Machine-learning estimates, not calculations

According to ML-predicted r2SCAN+rVV10, a film of delafossite PtCoO2 (0001) on hexagonal YCu5 (0001) has a work of separation of 5.98 J/m².